- C32H36Cl2N4 (P-1): ML-r²SCAN + SOC k-linear spin-splitting coefficient of the valence band 0.0000 eV Å
- ZnGa2Se3S (C2/m): ML-r²SCAN + SOC k-linear spin-splitting coefficient of the valence band 0.0004 eV Å
- Hg3GeSe2F6 (P-3m1): ML-r²SCAN + SOC k-linear spin-splitting coefficient of the valence band 0.0000 eV Å
- CaGe2O5 (Cmce): ML-r²SCAN + SOC k-linear spin-splitting coefficient of the valence band 0.0000 eV Å
- KScCl4 (Pbcn): ML-r²SCAN + SOC k-linear spin-splitting coefficient of the valence band 0.0000 eV Å
- RbSnAs2 (C2221): ML-r²SCAN + SOC k-linear spin-splitting coefficient of the valence band 0.1539 eV Å
- Sn(OH)Br (P3): ML-r²SCAN + SOC k-linear spin-splitting coefficient of the valence band 0.2285 eV Å
- Pa3SiAg3Ge2O15 (Cmmm): ML-r²SCAN + SOC k-linear spin-splitting coefficient of the valence band 0.0000 eV Å
- Cs2NaBiO3 (C2/m): ML-r²SCAN + SOC k-linear spin-splitting coefficient of the valence band 0.0000 eV Å
- LaMg2GaO5 (Cmcm): ML-r²SCAN + SOC k-linear spin-splitting coefficient of the valence band 0.0000 eV Å
- UHCl2 (P63/mmc): ML-r²SCAN + SOC k-linear spin-splitting coefficient of the valence band 0.0000 eV Å
- Ag2CuAsS4 (I-4): ML-r²SCAN + SOC k-linear spin-splitting coefficient of the valence band 0.1845 eV Å
- Sr2CaTiGa3PtO11 (C2/c): ML-r²SCAN + SOC k-linear spin-splitting coefficient of the valence band 0.0000 eV Å
- Na4GaF7 (P-1): ML-r²SCAN + SOC k-linear spin-splitting coefficient of the valence band 0.0000 eV Å
- K6OBr4 (R-3c): ML-r²SCAN + SOC k-linear spin-splitting coefficient of the valence band 0.0000 eV Å
- C10H10AgClF4N4S (P21212): ML-r²SCAN + SOC k-linear spin-splitting coefficient of the valence band 0.0869 eV Å
- Rb3CeLa3O8 (R-3m): ML-r²SCAN + SOC k-linear spin-splitting coefficient of the valence band 0.0000 eV Å
- AgScSe2 (Pnma): ML-r²SCAN + SOC k-linear spin-splitting coefficient of the valence band 0.0000 eV Å
- Na10Mg4As2P2S9 (Cm): ML-r²SCAN + SOC k-linear spin-splitting coefficient of the valence band 0.0782 eV Å
- K2NaTiOF5 (I4mm): ML-r²SCAN + SOC k-linear spin-splitting coefficient of the valence band 0.0376 eV Å
- BaAgTaSe4 (I4/mmm): ML-r²SCAN + SOC k-linear spin-splitting coefficient of the valence band 0.0000 eV Å
- CaHf(LaO3)2 (R-3): ML-r²SCAN + SOC k-linear spin-splitting coefficient of the valence band 0.0000 eV Å
- Ba3PbAs4O14 (C2221): ML-r²SCAN + SOC k-linear spin-splitting coefficient of the valence band 0.0715 eV Å
- Ag2PbNpCl8 (P-1): ML-r²SCAN + SOC k-linear spin-splitting coefficient of the valence band 0.0000 eV Å